Chapter 3 focuses on LuNb3O9, with an ML-estimated ε_∞ of 5.2.
Recall that the ML-estimated high-frequency dielectric constant of Ba2Cu(ClO)2 is 4.44.